Estimates for ideal, clean interfaces

Crystal  Theory  Remark  Result
Sb(0001) on a CrB-type NbB(010) substrate  surrogate r2SCAN+rVV10  this method has passed no lab check, and failed one on pairs that react  separation work 2.14 J/m²
cubic V3Si(110) on rhombohedral Bi(01-12)  surrogate r2SCAN+rVV10  -  ideal work of separation (W_sep) 2.75 J/m²
Pm-3m Fe4N(111) on F-43m CdTe(111)B  surrogate r2SCAN+rVV10  this method failed a lab check: work of separation  ideal work of separation (W_sep) 1.93 J/m²
cubic InP(110) on cubic AlSb(110)  surrogate r2SCAN+rVV10  -  ideal work of separation (W_sep) 1.63 J/m²
Fm-3m Rh(111) on Pnma BaI2(100)  surrogate r2SCAN+rVV10  this method failed a lab check: work of separation  ideal work of separation (W_sep) 0.9 J/m²
cubic Ca(111) on orthorhombic MgGeN2(100)  surrogate r2SCAN+rVV10  this method failed a lab check: work of separation  ideal work of separation (W_sep) 2.27 J/m²
CuZn(110) on NbB(111) (CrB structure)  surrogate r2SCAN+rVV10  this method has passed no lab check, and failed one on pairs that react  separation work 3.29 J/m²
monoclinic Ga2Se3(010) on orthorhombic YScO3(100)  surrogate r2SCAN+rVV10  -  ideal work of separation (W_sep) 1.13 J/m²
Re(0001) on an antifluorite-type Na2O(111) substrate  surrogate r2SCAN+rVV10  this method failed a lab check: a work of adhesion's change between two substrates  separation work 0.56 J/m²
tetragonal BaO2(001) on rhombohedral BiI3(0001)  surrogate r2SCAN+rVV10  -  ideal work of separation (W_sep) 0.3 J/m²
Fm-3m ScN(100) on P63mc BeO(11-20)  surrogate r2SCAN+rVV10  -  ideal work of separation (W_sep) 2.48 J/m²
Cmce Ga(111) on I-4 Zr3Te(101)  surrogate r2SCAN+rVV10  -  ideal work of separation (W_sep) 2.74 J/m²
cubic YIr2(111) on cubic BN(111)A  surrogate r2SCAN+rVV10  this method failed a lab check: work of separation  ideal work of separation (W_sep) 3.44 J/m²
I4/mcm CuAl2(101) on I4/mmm Y2BiO2(103)  surrogate r2SCAN+rVV10  -  ideal work of separation (W_sep) 1.39 J/m²
tetragonal BaSe3(001) on hexagonal CdSe(11-20)  surrogate r2SCAN+rVV10  -  ideal work of separation (W_sep) 0.5 J/m²
I4/mmm OsAl2(001) on P42/mnm MgH2(100)  surrogate r2SCAN+rVV10  -  ideal work of separation (W_sep) 1.32 J/m²
orthorhombic P(010) on tetragonal InGaP2(112) [zincblende (110)]  surrogate r2SCAN+rVV10  -  ideal work of separation (W_sep) 0.27 J/m²
cubic PbTiO3(100) on cubic LaP(100)  surrogate r2SCAN+rVV10  -  ideal work of separation (W_sep) 1.14 J/m²
hexagonal ZrNi3(10-10) on cubic Rh(100)  surrogate r2SCAN+rVV10  -  ideal work of separation (W_sep) 5.09 J/m²
cubic SrMg(100) on cubic PaIr3(100)  surrogate r2SCAN+rVV10  -  ideal work of separation (W_sep) 3.88 J/m²
tetragonal Ta2Se(001) on tetragonal W5Si3(100)  surrogate r2SCAN+rVV10  -  ideal work of separation (W_sep) 1.23 J/m²
Im-3m Mo(110) on Pm-3m ThRh3(110)  surrogate r2SCAN+rVV10  -  ideal work of separation (W_sep) 4.82 J/m²
Fm-3m SrSe(100) on Fm-3m PbTe(100)  surrogate r2SCAN+rVV10  -  ideal work of separation (W_sep) 0.8 J/m²
cubic Co(110) on cubic C(111)  surrogate r2SCAN+rVV10  this method failed a lab check: work of separation  ideal work of separation (W_sep) 4.21 J/m²
cubic Rb2PbCl6(110) on tetragonal RuIn3(101)  surrogate r2SCAN+rVV10  -  ideal work of separation (W_sep) 1.4 J/m²
Pa-3 CuS2(110) on Fm-3m GeTe(110)  surrogate r2SCAN+rVV10  this method failed a lab check: work of separation  ideal work of separation (W_sep) 0.85 J/m²
orthorhombic Zr3AlN(021) on hexagonal SrPd5(10-10)  surrogate r2SCAN+rVV10  -  ideal work of separation (W_sep) 4.76 J/m²
monoclinic TaSe3(10-2) on hexagonal Pt2Ge(10-10)  surrogate r2SCAN+rVV10  -  ideal work of separation (W_sep) 1.26 J/m²
Pd(001) on Ni2B(101) (CuAl2 structure)  surrogate r2SCAN+rVV10  this method has passed no lab check, and failed one on pairs that react  separation work 3.94 J/m²
hexagonal NiSb(0001) on tetragonal MnPt(001)  surrogate r2SCAN+rVV10  -  ideal work of separation (W_sep) 3.58 J/m²
Pmmn TaNi3(010) on Pm-3m YZn(111)  surrogate r2SCAN+rVV10  -  ideal work of separation (W_sep) 4.06 J/m²
tetragonal MoSi2(101) on cubic ErMg(111)  surrogate r2SCAN+rVV10  -  ideal work of separation (W_sep) 3.21 J/m²